Compound, Space group, System, Theory, Energy of occupied surface states above the valence band maximum [eV]
BCrOS2, Pnma, (100) surface, ML-r²SCAN, 0.260